Predictions of a model fitted to DFT for known or invented materials:

orthorhombic barium calcium beryllium phosphide (Ba<sub>2</sub>Ca<sub>2</sub>Be<sub>5</sub>P<sub>6</sub>) in Cmc2<sub>1</sub> | ML-r2SCAN+rVV10 and r2SCAN | C<sub>44</sub>: 39.9 GPa
tetragonal LaSbRuO in P4/nmm | ML-DFT (r2SCAN) | C<sub>44</sub>: 36.2 GPa